{"compound": "Rb2Ru2Re4Te11", "space_group": "C2/c", "system": "I(Re) defect, defect formation energy minimized over growth conditions", "method": "ML-r2SCAN+rVV10 with HSE06 band edges", "remark": "further charges may be stable", "formation energy for EF in the middle of the band gap [eV]": 2.58}
{"compound": "RaMgO2", "space_group": "Cmcm", "system": "V(O) defect, defect formation energy minimized over growth conditions", "method": "ML-r2SCAN with HSE06 band edges", "remark": "further charges may be stable", "formation energy for EF in the middle of the band gap [eV]": -0.13}
{"compound": "Zn3O(SO4)2", "space_group": "P21/m", "system": "In(Zn) defect, defect formation energy minimized over growth conditions", "method": "ML-r2SCAN with HSE06 band edges", "remark": "further charges may be stable", "formation energy for EF in the middle of the band gap [eV]": 0.48}
{"compound": "KBiS2", "space_group": "R-3m", "system": "K vacancy, in the growth that favours it most", "method": "ML-r2SCAN with HSE06 band edges", "remark": "further charges may be stable", "formation energy for EF in the middle of the band gap [eV]": 0.27}
{"compound": "CuHgBe2GaTe5", "space_group": "C2221", "system": "Mn(i) defect", "method": "an ML model of the study of a defect (r2SCAN+rVV10, against HSE06's band edges)", "remark": "further charges may be stable", "defect formation energy E_f (EF at midgap, most favorable chemical potentials) [eV]": 2.24}
{"compound": "Mg2GeO4", "space_group": "Imma", "system": "V(Ge) defect, defect formation energy minimized over growth conditions", "method": "ML-r2SCAN with HSE06 band edges", "remark": "further charges may be stable", "formation energy for EF in the middle of the band gap [eV]": 6.60}
{"compound": "ScTaO4", "space_group": "P2/c", "system": "Ti(Ta) defect", "method": "an ML model of the study of a defect (r2SCAN, against HSE06's band edges)", "remark": "further charges may be stable", "defect formation energy E_f (EF at midgap, most favorable chemical potentials) [eV]": -0.03}
{"compound": "YFe3O6", "space_group": "P21/m", "system": "O(i) defect", "method": "an ML model of the study of a defect (r2SCAN, against HSE06's band edges)", "remark": "further charges may be stable", "defect formation energy E_f (EF at midgap, most favorable chemical potentials) [eV]": 2.67}